Q: What does ML-r2SCAN give for IrAu2Sb4 (space group C2/m)?
A: The plasma energy is 4.63 eV.

Q: What does ML-r2SCAN give for LaTi2Ni2 (space group I4/mmm)?
A: The predicted band gap Eg is 0.00 eV.

Q: What does ML-r2SCAN give for paired Mo-on-Zr and Zr-on-Mo antisites in MoZrHf (space group No. 107) (charge: 0)?
A: The swap energy ΔE_swap for two nearby atoms is 0.67 eV.

Task: estimate the ML-r2SCAN+rVV10 result for a-Nb0.57Ti0.33Zr0.1O2.285 (remark: a learned potential made the glass).
Answer: E 89 GPa

Task: estimate the ML-r2SCAN result for the (001) surface of Zn2CuGa (space group I4/mmm).
Answer: work function 4.32 eV

Task: estimate the ML-r2SCAN+rVV10 with HSE06 band edges result for WSi2(110)/1L-α-In2Se3 (tetrahedral In down) (remark: this method failed a lab check).
Answer: barrier height ΦBn 0.15 eV

Task: estimate the ML model of the study of adsorption in HSE06+D4 (starting from r2SCAN's structures) result for an InNi4Tm(201) slab (space group No. 36).
Answer: H adsorption energy (HSE06+D4) -1.04 eV

Q: What does ML-r2SCAN+U give for CuGe2F6 (space group No. 14) (remark: without LO-TO splitting)?
A: The highest Γ-point phonon frequency is 578 cm^-1.

Q: What does ML-r2SCAN+rVV10 give for a-B0.67Al0.17Mg0.16O1.42 (remark: a learned potential made the glass)?
A: The E is 58 GPa.

Task: estimate the ML-r2SCAN+rVV10 with HSE06 band edges result for P-4m2 CdZnTe2(001) [zincblende (100)] on Pnma MoO3(100).
Answer: VBM of the film relative to the substrate 3.04 eV

Task: estimate the ML-r2SCAN+rVV10 result for a-In0.11Sb0.07Se0.46S0.36 (remark: a learned potential made the glass).
Answer: E 18.7 GPa

Task: estimate the ML-r2SCAN result for a Zn2RbH4(110) slab (space group No. 63).
Answer: surface energy γ 0.20 J/m²